Crystal	Space group	Case	Method	E_mig [eV]
cubic Al12Mo	Im-3, No. 204	V_Al migration, path: the easiest	ML-r2SCAN on a learned potential's paths	0.65